# ML estimates for known or invented materials (not calculations)

Compound & Space group & System & Functional & Remark & Result \\
\hline
YRh/Ge(111) contact & - & - & ML-r2SCAN meta-GGA & - & γ_int -0.3 J m-2 \\
ZnTe/CdSe0.625S0.375 heterojunction, pseudomorphic on CdTe(110) & - & - & ML-HSE06 + SOC & this method failed a lab check & CBO (CdS0.375Se0.625 relative to ZnTe) -1.1 eV \\
Sr2SnBi2 & #36 & (100) facet & ML-RPBE & - & ΔE_O (RPBE) -0.5 eV \\
La3Ta2N5S2 & #139 & - & ML-HSE06 hybrid DFT & - & estimated band gap 1.0 eV \\
Zn2InAsO6 & #15 & (11-1) facet, from the bulk band edges & ML-r2SCAN meta-GGA & - & valence band maximum below the vacuum level 7.1 eV \\
Li8Mn3Si4O15 & #4 & - & ML-r2SCAN+U & - & hole effective mass mh* 25 m_0 \\
monolayer PdSe2 on Ni(100) & - & - & ML-r2SCAN+rVV10 with HSE06 band edges & this method failed a lab check & n-type barrier height 1.0 eV \\
melt-quenched amorphous Si0.69La0.18Bi0.13O1.36N0.32 & - & - & ML-r2SCAN+rVV10 & a learned potential made the glass & formation energy -2.6 eV atom⁻¹ \\
amorphous Al58Ga42 oxide & - & - & ML-r2SCAN with HSE06's shift & a learned potential made the glass; this method failed a lab check & estimated E_Tauc 4.2 eV \\
amorphous Ga84P10Al6 oxide & - & - & ML-r2SCAN meta-GGA & a learned potential made the glass & static dielectric constant 10 \\
β-W & - & dilute Sr dopant & ML-r2SCAN meta-GGA & - & ΔH_sol (elemental solute reference) 6.5 eV \\
MgRh2Sb2 & #59 & - & ML-r2SCAN meta-GGA & - & estimated band gap 0.0 eV \\
NaCd3AlS5 & #1 & - & ML-r2SCAN+rVV10 & - & G-modulus 16 GPa \\
SrSn3I8 & R-3m & - & ML-r2SCAN and r2SCAN+rVV10 & - & εs 20 \\
a-Fe46Co26P28 (at.%) & - & - & ML-r2SCAN meta-GGA & a learned potential made the glass & formation energy -0.2 eV atom⁻¹ \\
Mg4Te3Se & #115 & (114) facet, from the bulk band edges & ML-HSE06 hybrid DFT & - & valence band maximum below the vacuum level 6.4 eV \\
SmLu3Ga12O24 & P213 & - & ML-r2SCAN and HSE06 & - & εs 16 \\
LaCu6AgS16 & #12 & - & ML-r2SCAN+rVV10 & - & plasma frequency ωp 2.1 eV \\
melt-quenched amorphous B43C3H6N48 (2.497 g/cc) & - & - & ML-r2SCAN meta-GGA & a learned potential made the glass & static dielectric constant 6.9 \\
TaAl3In3Ag3Se13 & I4/mmm & - & ML-r2SCAN meta-GGA & - & ε_inf 7.3 \\
a-Ni73Si16B11 (at.%) & - & - & ML-r2SCAN meta-GGA & a learned potential made the glass; the modulus is about 15% above a fully relaxed glass's & Young's modulus E 130 GPa \\
amorphous Si73Zn18Ti9 oxide & - & - & ML-r2SCAN+rVV10 & a learned potential made the glass & mass density 2.7 g/cc \\
ZnMg2As2 & P-3m1 & (10-11) surface & ML-r2SCAN+rVV10 & - & valence band maximum below the vacuum level 4.1 eV \\
ZnAlSbTe & #160 & C_Sb center & ML-r2SCAN+rVV10 with HSE06 band edges & further charges may be stable & acceptor level (0/-) above Ev 0.0 eV \\
MgSc2Pt11Rh7 & #12 & - & ML-r2SCAN meta-GGA & - & G-modulus 103 GPa \\
tetragonal ZnGa2S4(100) covered by ferroelectric orthorhombic ZrO2(100) & - & - & ML-r2SCAN+rVV10 with HSE06 band edges & - & VBO (ZrO2 relative to ZnGa2S4) -1.6 eV \\
MgZnS2 & #26 & - & ML-HSEsol & - & estimated band gap 3.9 eV \\
ZnAl4Te7 & #1 & - & ML-HSEsol & - & εs 9 \\
amorphous Mo65Ti16Si13N6 & - & - & ML-r2SCAN meta-GGA & a learned potential made the glass & mass density 8.2 g/cc \\
V5Sn4 & #92 & (110) facet & ML-r2SCAN meta-GGA & - & electron work function 4.6 eV \\
amorphous Ge24Sb15S61 & - & - & ML-r2SCAN+D3 & a learned potential made the glass & formation energy -0.2 eV atom⁻¹ \\
Y2Cr4SbAs6 & #225 & (211) facet & ML-DFT (PBEsol) & - & surface formation energy 1.1 J m-2 \\